Approximate values from a learned model for possibly hypothetical materials (not calculations):

With ML-r²SCAN+rVV10 with HSE06 band edges, we obtain for TiO2(110) (P42/mnm)/orthorhombic BaSi2O5(100) a VBM of TiO2 relative to BaSi2O5 of -1.27 eV.
Calculations on Zr3Au3C (Fd-3m, no. 227) with ML-r2SCAN meta-GGA yield a direction-averaged coefficient of linear thermal expansion (CLTE) at 300 K of 9.7 ppm/K.
Calculations on I-4 BAsO4(100) on C2/m NbAs2(10-1) with ML-r²SCAN+rVV10 (remark: this method failed a lab check) yield a work of separation W_sep of 0.52 J/m2.
With ML-r2SCAN meta-GGA, we obtain for the a-SiO2/a-HfO2 interface with MoO_x interlayer (Mo dose 3.6×10¹⁴ cm⁻²) (remark: a learned potential made the glass; this method failed a lab check; the HfO2 is largely crystalline) a change in threshold voltage of -0.245 V.
Calculations on BaPd2IrBi (P21/m, no. 11) with ML-r²SCAN+rVV10 yield a plasma frequency of 3.00 eV.
Calculations on NbRhGe (F-43m, no. 216) with ML-r2SCAN meta-GGA (remark: without LO-TO splitting) yield a highest-frequency Γ mode without LO–TO splitting of 234 1/cm.
Calculations on crystalline Zr3Nb/a-Al2O3 with ML-r2SCAN meta-GGA (remark: a learned potential made the glass) yield a W_sep (unrelaxed) of 3.98 J/m2.
Calculations on CsK2ScV2O8 (P-3m1, no. 164) with ML-HSE06 hybrid DFT yield a predicted energy band gap of 4.70 eV.
With ML-r²SCAN+U, we obtain for LiSrCrF6 (P21/c, no. 14) (remark: without LO-TO splitting) a highest-frequency Γ mode without LO–TO splitting of 625 1/cm.
With ML-r²SCAN+rVV10, we obtain for Na2InGaGeSe6 (P4/mmm, no. 123) a B0 of 30.3 GPa.
Calculations on NbSn3IrSe3S4 (Cc, no. 9) with ML-HSE06 hybrid DFT yield a predicted energy band gap of 1.18 eV.
Calculations on cubic LaPb3(110) on tetragonal CuGaTe2(110) with ML-r²SCAN+rVV10 (remark: this method failed a lab check) yield a work of separation W_sep of 0.98 J/m2.
Calculations on amorphous Al0.41Y0.32Hf0.27O0.654N0.654 with ML-r²SCAN+rVV10 (remark: a learned potential made the glass) yield a volumetric mass density of 5.87 g cm⁻³.
With ML-r²SCAN with HSE06's shift, we obtain for amorphous (SiO2)0.87(WO3)0.13 (remark: a learned potential made the glass; this method failed a lab check) a predicted E_Tauc of 5.03 eV.
With ML-r²SCAN+U, we obtain for RaMnO2Cl (Cmcm, no. 63) a formation energy from the elements of -2.51 eV per atom.
Calculations on a Va_Al^× center in VCu3Al2 (P4/mmm, no. 123) (Al-rich) with ML-r2SCAN meta-GGA yield a defect formation enthalpy ΔHf of 1.54 eV.
With ML-r2SCAN meta-GGA, we obtain for the (010) surface plane of Ag8InAl7Se8S8 (P1, no. 1) a surface energy γ of 0.46 J/m2.
Calculations on NiIr6Pt (Pcca, no. 54) with ML-r2SCAN meta-GGA yield a plasma frequency of 5.19 eV.
With ML-r2SCAN meta-GGA, we obtain for Al2Si3WO12 (P21, no. 4) a formation energy from the elements of -2.91 eV per atom.
With ML-r2SCAN meta-GGA, we obtain for perovskite cadmium metastannate a conduction-band effective mass of 0.197 m0.
Calculations on MnZn2Ga2P4 (P2221, no. 17) with ML-HSE06 hybrid DFT yield a predicted energy band gap of 1.51 eV.
Calculations on crystalline Zr3WC4 on amorphous HfO2 with ML-r2SCAN meta-GGA (remark: a learned potential made the glass) yield a W_sep (unrelaxed) of 1.79 J/m2.
With ML-r²SCAN+rVV10, we obtain for amorphous (HfO2)0.524(ZrO2)0.429(Nb2O5)0.047 (remark: a learned potential made the glass) a Young's modulus E of 139 GPa.
With ML-r²SCAN with HSE06 band edges, we obtain for the ScCo2/BAs(001) metal-semiconductor junction (remark: this method failed a lab check) a φBn of 1.02 eV.
Calculations on the (01-1) surface plane of Sc4NbSO2 (P1, no. 1) with ML-r²SCAN+rVV10 yield a work function of 3.14 eV.
With ML-r2SCAN meta-GGA, we obtain for amorphous Zr51Hf28Nb16Al5 (at.%) (remark: a learned potential made the glass; the modulus is about 15% above a fully relaxed glass's) a Young's modulus E of 75 GPa.
With ML-HSE06 hybrid DFT, we obtain for Sr2SnBiSb (Pmmn) a predicted energy band gap of 0.00 eV.
With ML-r²SCAN+rVV10, we obtain for amorphous Bi52Nb34Ga14 oxide (remark: a learned potential made the glass) a volumetric mass density of 6.78 g cm⁻³.
Calculations on a Br_Se center in RuPSe (P21/c, no. 14) with ML-r²SCAN with HSE06 band edges (remark: further charges may be stable) yield a transition level ε(+/0) measured from the VBM of 0.43 eV.
Calculations on the (0001) surface of Cd3AlI7 (R-3) with ML-r²SCAN+U+rVV10 yield a surface energy γ of 0.12 J/m2.
With ML-r²SCAN+rVV10, we obtain for PtPb2S2O4 (P-1) a hole mass of 1.25 m0.
Calculations on a dilute Ag solute in Mg (Fm-3m) with ML-r2SCAN meta-GGA yield a solution energy E_sol (elemental solute reference) of -0.18 eV.